Task: estimate the ML model of the study of a defect (r2SCAN, against HSE06's band edges) result for Zn_i in pyrochlore In2Si2O7 (remark: further charges may be stable).
Answer: defect formation energy for a midgap Fermi level, minimized over the allowed atomic chemical potentials 2.4 eV

Q: What does an ML model of the study of a defect (r2SCAN, against HSE06's band edges) give for H_i in orthorhombic Cu2CdGeS4 (#31) (remark: further charges may be stable)?
A: The defect formation energy for a midgap Fermi level, minimized over the allowed atomic chemical potentials is 1.7 eV.

Task: estimate the ML model of the study of a defect (r2SCAN, against HSE06's band edges) result for Si on N's site in MgHfN2 (I41/amd) (remark: further charges may be stable).
Answer: defect formation energy for a midgap Fermi level, minimized over the allowed atomic chemical potentials 5.2 eV

Task: estimate the ML model of the study of a defect (r2SCAN+rVV10, against HSE06's band edges) result for Te_Se in triclinic Sb16Se21S3 (#2) (remark: further charges may be stable).
Answer: defect formation energy for a midgap Fermi level, minimized over the allowed atomic chemical potentials 0.1 eV

Q: What does an ML model of the study of a defect (r2SCAN, against HSE06's band edges) give for Cu_i in hexagonal Mg3BN3 (remark: further charges may be stable)?
A: The defect formation energy for a midgap Fermi level, minimized over the allowed atomic chemical potentials is 1.8 eV.

Task: estimate the ML-r2SCAN with HSE06 band edges result for Si_Ga in monoclinic GaAlO3 (#12) (optimal growth conditions for forming the defect) (remark: further charges may be stable).
Answer: defect formation energy with E_F halfway between the VBM and CBM -0.5 eV

Q: What does ML-r2SCAN with HSE06 band edges give for N_O in orthorhombic Ca5Ga6O14 (#36) (optimal growth conditions for forming the defect) (remark: further charges may be stable)?
A: The defect formation energy with E_F halfway between the VBM and CBM is 2.2 eV.

Q: What does ML-r2SCAN+rVV10 with HSE06 band edges give for V on Bi's site in Bi2Se3 (C2/m) (in the growth that favours it most) (remark: further charges may be stable)?
A: The defect formation energy with E_F halfway between the VBM and CBM is 0.8 eV.

Q: What does ML-r2SCAN+rVV10 with HSE06 band edges give for Ge_Sn in monoclinic SnGeTe3 (#14) (optimal growth conditions for forming the defect) (remark: further charges may be stable)?
A: The defect formation energy with E_F halfway between the VBM and CBM is 0.1 eV.

Task: estimate the ML-r2SCAN with HSE06 band edges result for F on O's site in Mg3NiO4 (P-43m) (in the growth that favours it most) (remark: further charges may be stable).
Answer: defect formation energy with E_F halfway between the VBM and CBM 0.7 eV

Task: estimate the ML model of the study of a defect (r2SCAN, against HSE06's band edges) result for S_O in orthorhombic Ca2HfO4 (#55) (remark: further charges may be stable).
Answer: defect formation energy for a midgap Fermi level, minimized over the allowed atomic chemical potentials 1.8 eV

Q: What does ML-r2SCAN+rVV10 with HSE06 band edges give for Be-site Ag in BeZn₃S₄ (P4̄3m) (at the defect's most favorable μ limit) (remark: further charges may be stable)?
A: The defect formation energy with E_F halfway between the VBM and CBM is 0.1 eV.

Task: estimate the ML-r2SCAN with HSE06 band edges result for v_Be in tetragonal NaBeP (#129) (optimal growth conditions for forming the defect) (remark: further charges may be stable).
Answer: defect formation energy with E_F halfway between the VBM and CBM 0.5 eV

Task: estimate the ML-r2SCAN+rVV10 with HSE06 band edges result for In_Cd in monoclinic Mg2CdTe3 (#9) (optimal growth conditions for forming the defect) (remark: further charges may be stable).
Answer: defect formation energy with E_F halfway between the VBM and CBM 0.2 eV

Q: What does ML-r2SCAN with HSE06 band edges give for interstitial Na in ZnF2 (P42/mnm) (in the growth that favours it most) (remark: further charges may be stable)?
A: The defect formation energy with E_F halfway between the VBM and CBM is -0.2 eV.

Q: What does ML-r2SCAN with HSE06 band edges give for Te_O in rhombohedral Sr3MgPtO6 (#167) (optimal growth conditions for forming the defect) (remark: further charges may be stable)?
A: The defect formation energy with E_F halfway between the VBM and CBM is 5.3 eV.

Task: estimate the ML-r2SCAN+rVV10 with HSE06 band edges result for F_S in tetragonal CsDyS4 (#125) (optimal growth conditions for forming the defect) (remark: further charges may be stable).
Answer: defect formation energy with E_F halfway between the VBM and CBM 1.3 eV

Task: estimate the ML-r2SCAN with HSE06 band edges result for P on Se's site in LaSeF (P63/mmc) (in the growth that favours it most) (remark: further charges may be stable).
Answer: defect formation energy with E_F halfway between the VBM and CBM 1.2 eV

Task: estimate the ML-r2SCAN with HSE06 band edges result for O vacancy in Bi12TiO20 (I23) (in the growth that favours it most) (remark: further charges may be stable).
Answer: defect formation energy with E_F halfway between the VBM and CBM 0.2 eV

Q: What does ML-r2SCAN+rVV10 with HSE06 band edges give for Ga_B in cubic B3GaAs4 (#215) (optimal growth conditions for forming the defect) (remark: further charges may be stable)?
A: The defect formation energy with E_F halfway between the VBM and CBM is 0.5 eV.

Q: What does ML-r2SCAN+rVV10 with HSE06 band edges give for C on P's site in SrCaP2 (P-62m) (in the growth that favours it most) (remark: further charges may be stable)?
A: The defect formation energy with E_F halfway between the VBM and CBM is 3.2 eV.

Q: What does ML-r2SCAN with HSE06 band edges give for F on O's site in ScRhO3 (Pnma) (in the growth that favours it most) (remark: further charges may be stable)?
A: The defect formation energy with E_F halfway between the VBM and CBM is 1.5 eV.

Task: estimate the ML-r2SCAN with HSE06 band edges result for Si_Ga in monoclinic Ga2Se3 (#9) (optimal growth conditions for forming the defect) (remark: further charges may be stable).
Answer: defect formation energy with E_F halfway between the VBM and CBM 0.7 eV

Q: What does ML-r2SCAN with HSE06 band edges give for N_O in rhombohedral LaGaO3 (#167) (optimal growth conditions for forming the defect) (remark: further charges may be stable)?
A: The defect formation energy with E_F halfway between the VBM and CBM is 1.9 eV.

Task: estimate the ML-r2SCAN with HSE06 band edges result for Se_As in tetragonal NaLiBe2SbAs (#129) (optimal growth conditions for forming the defect) (remark: further charges may be stable).
Answer: defect formation energy with E_F halfway between the VBM and CBM 1.1 eV

Q: What does ML-r2SCAN+rVV10 with HSE06 band edges give for v_Mg in trigonal TlMgSbCl6 (#149) (optimal growth conditions for forming the defect) (remark: further charges may be stable)?
A: The defect formation energy with E_F halfway between the VBM and CBM is -0.1 eV.

Task: estimate the ML-r2SCAN with HSE06 band edges result for N_O in monoclinic CuNbO3 (#12) (optimal growth conditions for forming the defect) (remark: further charges may be stable).
Answer: defect formation energy with E_F halfway between the VBM and CBM 3.1 eV

Q: What does ML-r2SCAN+rVV10 with HSE06 band edges give for N on O's site in MgS2O6·6H2O (P-1) (in the growth that favours it most) (remark: further charges may be stable)?
A: The defect formation energy with E_F halfway between the VBM and CBM is 2.2 eV.

Q: What does ML-r2SCAN+rVV10 with HSE06 band edges give for Sn_V in orthorhombic Sr3VSb3 (#62) (optimal growth conditions for forming the defect) (remark: further charges may be stable)?
A: The defect formation energy with E_F halfway between the VBM and CBM is 0.8 eV.

Q: What does ML-r2SCAN+rVV10 with HSE06 band edges give for Sc_Nb in monoclinic BaAgNbS4 (#11) (optimal growth conditions for forming the defect) (remark: further charges may be stable)?
A: The defect formation energy with E_F halfway between the VBM and CBM is 1.8 eV.

Q: What does ML-r2SCAN+rVV10 with HSE06 band edges give for N_Te in monoclinic Cu2ZnSnTe2Se2 (#5) (optimal growth conditions for forming the defect) (remark: further charges may be stable)?
A: The defect formation energy with E_F halfway between the VBM and CBM is 2.7 eV.

Task: estimate the ML-r2SCAN+rVV10 with HSE06 band edges result for Sr_i in cubic SrSe (#225) (optimal growth conditions for forming the defect) (remark: further charges may be stable).
Answer: defect formation energy with E_F halfway between the VBM and CBM 2.0 eV